Estimates, from a fitted model

# ML-estimated heat of formation [eV/atom]; ML-estimated modulus of compression [GPa]; ML-estimated θ_D [K]; ML-estimated melting point [K]
CeTeClO3 [Pnma] = -2.46 56 280 1354
Ti3Pd = -0.39 137 350 1516
Cs3Bi1.12Sb0.88Br9 = -1.32 13.9 130 932
Pr5Cu3PdAu3 = -0.58 74 170 1149
GdZn0.99Mn0.01O2.968 = -2.76 153 400 1820
LiTlS = -0.84 20.8 160 825
BTaS4 = -0.82 41.8 280 1323
KTa3N5 = -1.12 182 380 2118